Neural-network predictions for real and hypothetical materials.

Compound, Space group, Method, Result
Cd2SiN3, Cmc21, ML-r²SCAN, density of states at the Fermi level 0.425 per eV per atom
NiMn3N4, I-42m, ML-r²SCAN, mean sound velocity v_m 3.32 km s⁻¹
HgK₂AsS₄, Pna2₁, ML-r²SCAN, V/N 28.0 Å3/atom
Ga₆AuAg₅, Cmmm, ML-r²SCAN, reflectance at a wavelength of 633 nm 81.4 %
RhCuAl₈YLa, Imm2, ML-r²SCAN, product of bulk resistivity and mean free path (ρ_0λ) along the optimal axis 16.7 ×10⁻¹⁶ Ω m²
BiAgOTe, P4/nmm, ML-r2SCAN shifted to the HSE06 gap, ideal PCE at 0.5 μm absorber thickness (direct transitions only) 15.5 %
SrGaAl3O7, P-1, ML-r²SCAN, electron effective mass along the c axis 0.41 mₑ
BiCaLiN₂, Pmmm, ML-r²SCAN, −ε′/ε″ (633 nm) 0.12